Machine-learning estimates, not calculations

Calculations on the In_Ca-Mg_Ca associate in CaF2 [Fm-3m, cubic] with estimated HSE06 yield a pair binding energy for (In_Ca-Mg_Ca)• formed from In_Ca• + Mg_Ca× (isolated defects minus complex) of 0.15 eV.

With estimated r2SCAN, we obtain for Se migration by the vacancy mechanism in ZnS [F-43m] (zinc-blende, on S's site, paired with a vacancy of S, charge 0) a migration barrier of 2.66 eV.

Calculations on the S_C-Sc_C associate in 4H-SiC with estimated HSE06 yield a pair binding energy for (S_C-Sc_C)••• formed from S_C•• + Sc_C• (isolated defects minus complex) of -0.26 eV.

Calculations on As migration by the interstitial mechanism in HfO2 [P21/c] (monoclinic, charge +5) with surrogate r2SCAN yield a migration barrier of 2.86 eV.

Calculations on the Si_N-H_i associate in wurtzite GaN with ML-predicted HSE06 (remark: shallow levels aren't counted) yield an ε(4+/2+) − Ev of 0.21 eV.

With ML-estimated HSE06, we obtain for C on O's site next to F on O's site in hexagonal La2O3 [P-3m1] (remark: shallow levels aren't counted) an ε(-/3-) − Ev of 5.17 eV.

Calculations on the N_C-O_i associate in diamond (C) with ML-HSE06 (remark: shallow levels aren't counted) yield an ε(+/-) − Ev of 2.26 eV.

With estimated HSE06, we obtain for the Cu_i-Zn_i associate in zinc-blende ZnTe a pair binding energy for neutral defects (isolated defects minus complex) of 0.49 eV.